# Approximate values from a learned model for possibly hypothetical materials

ML-r2SCAN run on Fe4Li7Se4As8 (Pmm2, No. 25) finished: formation energy from the elements = -0.55 eV/atom
an ML model of a learned potential run on a-Ge10As20Sb20Te34Se16 finished: mass density ρ_m = 5.31 g cm⁻³